Machine-learning estimates, not calculations

| crystal | space group | case | theory | remark | result |
|---|---|---|---|---|---|
| monoclinic HfO2 | - | N on O's site next to Sc on Hf's site | ML-HSE06 | shallow levels aren't counted | transition level above valence band (+3/+2) 1.5 eV |
| anatase TiO2 | I41/amd | Mn atom at an interstitial site beside an Y atom occupying a Ti site | ML-estimated HSE06 | - | charge-conserving binding energy for Y_Ti(-1) + Mn_i(+4) → Y_Ti–Mn_i(+3) 0.48 eV |
| α-Al2O3 | - | first-neighbour pair formed by the C_Al substitutional defect and Ga at a site normally held by O | ML-predicted HSE06 | - | Fermi-level-dependent binding energy at the conduction band's bottom 1.63 eV |
| beta-SiC | - | complex of O occupying one C site and substitutional Ga on the Si site at nearest-neighbour separation | estimated HSE06 | - | binding energy (positive if they attract) (Fermi level at mid-gap) 1.81 eV |